According to ML-r2SCAN, Cr2ILaO4 [P4/mmm] has a static k value of 16. According to ML-r2SCAN, B2GeO4 [R-3] has a static k value of 11. According to ML-PBE0, Ac2Zr2TaNbO12 [P2] has a static k value of 23. At the ML-r2SCAN+U and HSE06 level, GdCu3Fe4O12 [Im-3] shows a static k value of 26. According to ML-r2SCAN, BiMgO5V [P2_1/c] has a static k value of 14. According to ML-r2SCAN+rVV10, BaCdTe2 [P3m1] has a static k value of 12. At the ML-r2SCAN and r2SCAN+rVV10 level, Mg3BeTe4 [P-43m] shows a static k value of 8. At the ML-r2SCAN level, SrCuSF [P4/nmm] shows a static k value of 12. At the ML-r2SCAN and HSE06 level, RbNaCoMnSe3 [Aea2] shows a static k value of 9. According to ML-r2SCAN, C9H7ClO2 [P2_1/c] has a static k value of 4.1. According to ML-r2SCAN+U, with HSE06's ε∞, HfMgNiO6Ti [R-3] has a static k value of 18. At the ML-r2SCANh level, O3PbSi [R3m] shows a static k value of 35. According to ML-HSEsol, Al9As3Mg3S7Te3 [Pmn2_1] has a static k value of 8. According to ML-r2SCAN and r2SCAN+rVV10, Y2PtSe4 [P212121] has a static k value of 20. According to ML-HSE06, O6Sb2Te [Aea2] has a static k value of 22. According to ML-r2SCAN+U and HSE06, HfO6PbSi [P4_2nm] has a static k value of 19. According to ML-r2SCAN+U and HSE06, FH2NZn [I2_12_12_1] has a static k value of 4.9. At the ML-r2SCAN level, Ca4O7SSe4Sn4 [P2_1/m] shows a static k value of 17. According to ML-r2SCAN, Na2O7S2 [P-1] has a static k value of 5.9. At the ML-r2SCAN level, H2O3PTl [Pna2_1] shows a static k value of 9. At the ML-r2SCAN and r2SCAN+rVV10 level, ordered CaTe0.5S0.5 [I-42d] shows a static k value of 7. According to ML-r2SCAN, Ge9Mg7O24 [P1] has a static k value of 11. According to ML-r2SCAN, Bi2Cu4Sb2Zr3 [I-42m] has a static k value of 23. At the ML-HSE06 level, La2TcO5 [I4/m] shows a static k value of 21. According to ML-PBEsol+U, O7Si2Tl2 [C2/m] has a static k value of 12. At the ML-r2SCANh level, YAgS2 [P-421m] shows a static k value of 16. At the ML-r2SCAN level, K3TmV2O8 [P-3m1] shows a static k value of 13. At the ML-r2SCAN level, Ag3F7Pt [Cm] shows a static k value of 9. At the ML-r2SCAN level, MgZr2O5 [Cmcm] shows a static k value of 14. At the ML-r2SCAN+U level, Ga3NdO6 [C2/m] shows a static k value of 12. At the ML-r2SCAN+rVV10 and HSE06 level, Mn4CoTe4H21C16N9 [P2_1/c] shows a static k value of 5.0. According to ML-PBEsol+U, B2Ge2Mn3O12Tc [R-3c] has a static k value of 14.